Rough figures, taken from calculations and perturbed at random

| formula | symmetry | case | method | remark | result |
|---|---|---|---|---|---|
| beta-gallium sesquioxide | C2/m | complex of a hafnium atom occupying a gallium lattice site and an indium atom occupying a gallium lattice site | approximate HSE06 hybrid DFT | - | pair binding energy (isolated defects minus complex) for Hf_Ga⁺¹ + In_Ga⁰ → (Hf_Ga-In_Ga)⁺¹ -0.44 eV |
| zinc monoxide (ZnO) | - | complex of a nitrogen atom occupying an oxygen lattice site and a sodium atom occupying a zinc lattice site | approximate HSE06 hybrid DFT | at or just beyond a band edge in HSE06 | (-2/-1) level relative to the valence band maximum 3.32 eV |
| anatase titanium(IV) oxide | I4₁/amd | complex of an yttrium atom occupying a titanium lattice site and an yttrium atom occupying a titanium lattice site | approximate HSE06 hybrid DFT | the host may rearrange around Y_Ti–Y_Ti(+1) | (0/+1) level relative to the valence band maximum 0.88 eV |
| 2H-moly disulfide | - | complex of an oxygen atom occupying a sulfur lattice site and a phosphorus atom occupying a sulfur lattice site | approximate HSE06 hybrid DFT | - | pair binding energy (isolated defects minus complex) for O_S⁰ + P_S⁻¹ → (O_S-P_S)⁻¹ 0.22 eV |
| germanium (Ge) | - | arsenic–vacancy pair (E center) | approximate HSE06 hybrid DFT | - | (-1/0) level relative to the valence band maximum 0.07 eV |
| carbon (C) | Fd-3m | complex of magnesium on a lattice site and nitrogen on a lattice site | approximate HSE06 hybrid DFT | - | (-1/0) level relative to the valence band maximum 2.54 eV |
| alpha-tin(II) oxide | P4/nmm | complex of an indium atom occupying a tin lattice site and a vacant tin site | approximate HSE06 hybrid DFT | - | pair binding energy (isolated defects minus complex) for Fermi energy at the valence band edge 0.24 eV |
| aluminium nitride (AlN) | - | complex of a boron atom occupying an aluminum lattice site and a gallium atom occupying an aluminum lattice site | approximate HSE06 hybrid DFT | - | pair binding energy (isolated defects minus complex) for Fermi energy at mid-gap 0.21 eV |
| monoclinic zirconium(IV) oxide | P2₁/c | complex of an yttrium atom occupying a zirconium lattice site and an yttrium atom occupying a zirconium lattice site | approximate HSE06 hybrid DFT | the host may rearrange around Y_Zr–Y_Zr(+1); the host may rearrange around Y_Zr(+1) | pair binding energy (isolated defects minus complex) for Y_Zr⁰ + Y_Zr⁺¹ → (Y_Zr-Y_Zr)⁺¹ 1.76 eV |
| polar orthorhombic hafnium(IV) oxide | - | nitrogen interstitial migration, charge state -3 | approximate r2SCAN meta-GGA | r2SCAN's barrier changed by -0.35 eV from the smaller supercell to the larger, so it may not be converged in the cell's size | migration energy barrier along the [0 0 1] direction 1.61 eV |
| orthorhombic disilicon dinitride oxide | - | manganese interstitial migration, charge state +2, unpaired electrons: 5 | approximate r2SCAN meta-GGA | - | migration energy barrier along the [0 0 1] direction 0.61 eV |
| ordered Hf₀.₅Zr₀.₅O₂ | Pc | complex of a nitrogen atom occupying an oxygen lattice site and a titanium atom occupying a hafnium lattice site, alloy in an ordered configuration | approximate HSE06 hybrid DFT | - | pair binding energy (isolated defects minus complex) for neutral defects 0.45 eV |
| indium gallium zinc oxide (InGaZnO₄) | P2/m | complex of a hafnium atom occupying an indium lattice site and the oxygen self-interstitial, alloy in an ordered configuration | approximate HSE06 hybrid DFT | - | (-1/+1) level relative to the valence band maximum 2.41 eV |
| rhombohedral lanthanum aluminium oxide | - | complex of a fluorine atom occupying an oxygen lattice site and a nitrogen atom occupying an oxygen lattice site | approximate HSE06 hybrid DFT | the host may rearrange around F_O–N_O(+3); the host may rearrange around F_O–N_O(+2) | (+2/+3) level relative to the valence band maximum 1.17 eV |
| wurtzite beryllium monoxide | - | vacancy-mediated nitrogen diffusion on the oxygen sublattice, charge state -1 | approximate r2SCAN meta-GGA | At the highest saddle the closed shell isn't the lowest electronic state | (0 0 1) in-plane migration barrier 5.27 eV |
| bixbyite diindium trioxide | Ia-3 | complex of a carbon atom occupying an oxygen lattice site and a carbon atom occupying an oxygen lattice site | approximate HSE06 hybrid DFT | a level of C_O–C_O may be missing | pair binding energy (isolated defects minus complex) for C_O⁺² + C_O⁺² + 2 e⁻ → (C_O-C_O)⁺² 5.23 eV |
| gallium monoarsenide (GaAs) | - | phosphorus interstitial migration, charge state -1 | approximate r2SCAN meta-GGA | - | migration energy (Em) for three-dimensional transport 0.48 eV |
| β-trisilicon tetranitride | P6₃/m | complex of a phosphorus atom occupying a silicon lattice site and a silicon-on-nitrogen antisite defect | approximate HSE06 hybrid DFT | P_Si–Si_N(-1) can rearrange into a lower defect; P_Si–Si_N(-2) can rearrange into a lower defect; P_Si–Si_N can rearrange into a lower defect | (-2/-1) level relative to the valence band maximum 4.37 eV |
| 4H-SiC | P63mc | Cl on C's site next to interstitial H | approximate HSE06 hybrid DFT | - | pair binding energy (isolated defects minus complex) for Fermi energy at mid-gap 1.92 eV |
| gallium mononitride (GaN) | - | sulfur interstitial migration, charge state 0 | approximate HSE06 hybrid DFT | - | (0 0 1) in-plane migration barrier 0.94 eV |
| corundum aluminum(III) oxide | - | hafnium interstitial migration, charge state +2 | approximate r2SCAN meta-GGA | - | migration energy barrier along the [0 0 1] direction 2.33 eV |
| zircon-type ZrSiO₄ | - | tin interstitial migration, charge state 0 | approximate r2SCAN meta-GGA | - | migration energy barrier along the [0 0 1] direction 0.41 eV |
| ordered zinc-blende Si₀.₅Ge₀.₅ | - | copper interstitial migration, charge state +1 | approximate r2SCAN meta-GGA | The lowest form's or the saddle's largest moves, in the smaller cell and then in HSE06, add up to over 0.8 Å, so HSE06's value is less sure | migration energy (Em) for three-dimensional transport 0.29 eV |
| zircon-type hafnium(IV) silicate | - | oxygen divacancy | approximate HSE06 hybrid DFT | - | (-2/0) level relative to the valence band maximum 6.43 eV |